These calculated values have been blurred a little, so none is exact.

Property: valence band offset (BaMg2P2 relative to BaAl2O4); system: P-3m1 BaMg2P2(0001) on P6322 BaAl2O4(0001); approximate r2SCAN+rVV10 with HSE06 band edges value: 3.81 eV.
The approximate dielectric-dependent hybrid + SOC value of the conduction band offset (β-Al0.25Ga1.75O3 relative to β-Al0.5In0.5GaO3) for β-Al0.5In0.5GaO3/β-Al0.25Ga1.75O3, pseudomorphic on β-Al0.25Ga1.75O3(001) is about 0.4 eV.
Question: For the amorphous Nb0.6Hf0.4O2.3/GaN interface (remark: a learned potential made the glass), what is the valence band offset (GaN relative to Nb0.6Hf0.4O2.3) in approximate r2SCAN with hybrid band edges? Answer: 0.9 eV.
The entry for zinc-vacancy-assisted migration of zinc-site sodium in ZnS (#216, zinc-blende, q = -3) (remark: The guest and the vacancy have formal charges of one sign, so they may repel, and be kept together only by the definition; In r2SCAN a form with the empty site further from the guest, or the host further rearranged, lies up to 0.3 eV below the lowest compact form; The r2SCAN search in 216 sites also met a path whose top is at only about 0.9 eV) records the approximate HSE06 hybrid DFT E_mig for 3D diffusion as 1.33 eV.
Using approximate LDA (Quantum ESPRESSO, on a learned potential's structure, mesh ang: 32), we find that the average segregation energy per defect for a Σ7(123) molybdenum grain boundary with oxygen replacing the host atom at the small-volume site in a 2-fold cell is -2.20 eV.
This section concerns the arsenene/In2Se3-oct vdW heterojunction, whose conduction band offset (arsenene relative to In2Se3-oct) in approximate r2SCAN+rVV10 with HSE06 band edges is 1.10 eV.
The approximate HSE06 hybrid DFT functional places the transition level ε(1+/0) measured from the VBM for Y on Al's site in wurtzite AlN (P63mc) at about -0.2 eV.
The entry for interfacial Se occupying As or P lattice sites in the In0.5Ga0.5As/InP(001) heterostructure (1.43×10¹⁴ per cm²) records the approximate HSE06 hybrid DFT interfacial segregation energy relative to bulk In0.5Ga0.5As as 0.03 eV.
The minimum segregation energy obtained with approximate r2SCAN meta-GGA for Ga in Ti at 750 K is -0.44 eV.
Approximate LDA (VASP, on a learned potential's structure, mesh ang: 32) predicts the average segregation energy per defect for a (10-11) grain boundary in Ru with S in hole 2 to be -1.13 eV.
Approximate HSE06 hybrid DFT highest saddle-point energy for solute jumps for oxygen-vacancy-assisted migration of oxygen-site chlorine in Al2O3 (#167, corundum, q = +3): about 1.1 eV.
Approximate r2SCAN+rVV10 with HSE06 band edges puts the valence band offset (PtTeS relative to ZrSeS) for the ZrSeS/PtTeS vdW heterojunction (remark: this method failed a lab check: barrier for holes) at about 0.0 eV.
Density functional theory with approximate HSE06 hybrid DFT puts the metastable transition level ε(0/1-) measured down from the CBM for the F_O-Ge_Al associate in alpha-Al2O3 at 0.56 eV.
The approximate HSE06 hybrid DFT number for the (0 0 1) in-plane migration barrier of Pt migration by the interstitial mechanism in MoS2 (P63/mmc, bulk 2H, charge 0) (remark: r2SCAN's barrier changed by -0.10 eV from the smaller supercell to the larger, so it may not be converged in the cell's size) is about 0.9 eV.
Estimated (0 0 1) in-plane migration barrier for In_i diffusion in BeO (#186, wurtzite, q = +3) (remark: In r2SCAN a form with the displaced host atom further from the guest, or the host further rearranged, lies up to 0.2 eV below the lowest compact form) (approximate r2SCAN meta-GGA): about 2.1 eV.
The pairing energy (positive if bound) for Fermi level at the host's own trapped hole's level obtained with approximate HSE06 hybrid DFT for the Mg_Zr-V_O associate in baddeleyite (ZrO2) (remark: the host may rearrange around Mg_Zr–v_O(+2); the host may rearrange around Mg_Zr(+2)) is about -0.02 eV.
The table lists the approximate r2SCAN meta-GGA ΔE_m ([0 0 1] direction) for C migration by the interstitial mechanism in HfO2 (Pca21, polar orthorhombic, charge +4) as about 0.86 eV.
